Estimates, from a fitted model

# ML-estimated enthalpy of formation [eV/atom]; ML-estimated melting temperature [K]; ML-estimated highest zone-centre phonon frequency [cm⁻¹]; ML-estimated volume per atom V₀ [Å³]; ML-estimated thermal conductivity k [W/(m K)]
Ni(BiSe₂)₂, -0.33 1001 205 24.4 1.0
Gd2Se0.05Ir1.95O7, -2.3 1916 677 12.23 4.8
ZnO₆, -0.29 491 1255 12.66 2.1
NdAl₂Pt, -1.0 1782 339 19.82 17
YPd₂, -0.8 1781 230 18.25 24
Al₂GaF₉, -3.6 1158 698 11.18 7.8
Cmc2₁ Cr₄CO₄, -1.7 1815 899 10.85 4.1
Cr2HgBi2S7, -0.56 1227 368 21.3 0.76
CaCoC₂O₆, -2.0 1320 1455 10.60 4.1
LuGe₂, -0.62 1446 226 19.60 18
O13S6Sr, -1.5 445 1201 15.98 1.6
TbInS₃, -1.5 1419 341 21.9 1.2
Ca2Ti2Zn3N6, -1.0 1602 746 12.52 3.6
Rb₂AgYCl₆, -2.1 911 300 29.6 0.55
CrPt₈, -0.10 1831 202 14.80 33
Eu3Ge1.25Au3.75, -0.79 1311 168 23.7 8